Estimates, from a fitted model

For each compound: ML-estimated Debye temperature [K]; ML-estimated melting point [kelvin]
intermetallic Ga7WAu3 is 213 890
Tb0.1Ca0.9As2Pd2 is 268 1400
Ga2EuP4 is 316 1300
manganese indium phosphide (Mn4InP12) [No. 204] is 601 1300
cobalt hydride (CoH3) is 644 730
WPt4Si12 is 337 1400
Sr2CoIO6 is 341 1500
zinc copper arsenide (ZnCuAs) is 250 1100
CeSi2Al2 is 367 1500
Yb4MgSe6O is 222 1600
intermetallic ErMg3 [No. 225] is 312 1100
AgTe2 is 167 800
HfPO is 415 2100
LaGeTe is 243 1600
Cr3Si2S2 is 527 1400
sodium platinum arsenide (NaPt2As2) is 184 1100
tantalum silicide (Ta3Si) is 283 2600
zirconium aluminum lead carbide (Zr2Al0.4Pb0.6C) is 407 2300
SrCu2As1.9Sb0.1 is 251 1300
Nd3Ni2K2N3 is 242 1300
intermetallic Ce2Pt3In5 is 199 1500
intermetallic ZrSnPt2 is 189 1900
magnesium germanium phosphide is 400 1300
ZnTl2 is 101 460